MoSe2 monolayer on a Pb(100) electrode | ML-r2SCAN+rVV10 | ideal work of separation (unrelaxed): 0.38 J/m^2
ZrS3 monolayer on a Zn(10-10) electrode | ML-r2SCAN+rVV10 | ideal work of separation (unrelaxed): 0.38 J/m^2
α-In2Se3 monolayer (octahedral In down) on an Ag(111) electrode | ML-r2SCAN+rVV10 | ideal work of separation (unrelaxed): 0.87 J/m^2
monolayer phosphorene on AuAl2(111) | ML-r2SCAN+rVV10 | ideal work of separation (unrelaxed): 1.03 J/m^2
MoSSe monolayer (S side down) on a graphite electrode | ML-r2SCAN+rVV10 | ideal work of separation (unrelaxed): 0.33 J/m^2
monolayer BiOI on Ag(100) | ML-r2SCAN+rVV10 | ideal work of separation (unrelaxed): 0.50 J/m^2
monolayer BiOI on TiS2 | ML-r2SCAN+rVV10 | ideal work of separation (unrelaxed): 0.23 J/m^2
monolayer MoSi2N4 on Sn(101) | ML-r2SCAN+rVV10 | ideal work of separation (unrelaxed): 0.29 J/m^2
PdSe2 monolayer on a W(111) electrode | ML-r2SCAN+rVV10 | ideal work of separation (unrelaxed): 5.61 J/m^2
monolayer GaS on NiSi2(110) | ML-r2SCAN+rVV10 | ideal work of separation (unrelaxed): 0.31 J/m^2
monolayer SnS on Ru(0001) | ML-r2SCAN+rVV10 | ideal work of separation (unrelaxed): 2.34 J/m^2
GaSe monolayer on a RuO2(110) electrode | ML-r2SCAN+rVV10 | ideal work of separation (unrelaxed): 0.35 J/m^2
ZrNCl monolayer on a TaS2 electrode | ML-r2SCAN+rVV10 | ideal work of separation (unrelaxed): 0.24 J/m^2
MoSSe monolayer (S side down) on a PdTe2 electrode | ML-r2SCAN+rVV10 | ideal work of separation (unrelaxed): 0.29 J/m^2
BiOI monolayer on a VTe2 electrode | ML-r2SCAN+rVV10 | ideal work of separation (unrelaxed): 0.23 J/m^2
GeSe monolayer on a PdBi2 electrode | ML-r2SCAN+rVV10 | ideal work of separation (unrelaxed): 0.45 J/m^2
TiS3 monolayer on a Pd(111) electrode | ML-r2SCAN+rVV10 | ideal work of separation (unrelaxed): 1.71 J/m^2
Sb2Te3 monolayer on a Pb(100) electrode | ML-r2SCAN+rVV10 | ideal work of separation (unrelaxed): 0.40 J/m^2
SnO monolayer on a Ti(0001) electrode | ML-r2SCAN+rVV10 | ideal work of separation (unrelaxed): 1.74 J/m^2
BiOI monolayer on a Mg(10-10) electrode | ML-r2SCAN+rVV10 | ideal work of separation (unrelaxed): 0.33 J/m^2
SnSe2 monolayer on a TiN(110) electrode | ML-r2SCAN+rVV10 | ideal work of separation (unrelaxed): 3.55 J/m^2
phosphorene monolayer on a Sn(100) electrode | ML-r2SCAN+rVV10 | ideal work of separation (unrelaxed): 0.46 J/m^2
PtS2 monolayer on a NbN(100) electrode | ML-r2SCAN+rVV10 | ideal work of separation (unrelaxed): 1.98 J/m^2
InSe monolayer on a Ca2N electrode | ML-r2SCAN+rVV10 | ideal work of separation (unrelaxed): 2.38 J/m^2
ZrS3 monolayer on a Pt(110) electrode | ML-r2SCAN+rVV10 | ideal work of separation (unrelaxed): 2.29 J/m^2
ZrNCl monolayer on a HfSiS electrode | ML-r2SCAN+rVV10 | ideal work of separation (unrelaxed): 0.24 J/m^2
GaTe monolayer on a Fe(110) electrode | ML-r2SCAN+rVV10 | ideal work of separation (unrelaxed): 1.20 J/m^2
monolayer BiOBr on TiTe2 | ML-r2SCAN+rVV10 | ideal work of separation (unrelaxed): 0.22 J/m^2
WSe2 monolayer on an Au(111) electrode | ML-r2SCAN+rVV10 | ideal work of separation (unrelaxed): 0.62 J/m^2
monolayer MoS2 on 1T-TaS2 | ML-r2SCAN+rVV10 | ideal work of separation (unrelaxed): 0.31 J/m^2
Bi2Se3 monolayer on a PtTe electrode | ML-r2SCAN+rVV10 | ideal work of separation (unrelaxed): 0.31 J/m^2
monolayer Bi2Se3 on IrO2(110) | ML-r2SCAN+rVV10 | ideal work of separation (unrelaxed): 1.09 J/m^2